Estimated by a model fitted to DFT

ML-predicted DFT-HSE06 gives B at a substitutional site adjacent to a Ge interstitial in diamond-cubic Ge (remark: shallow levels aren't counted) a (+/-) level relative to the valence band maximum of 0.61 eV.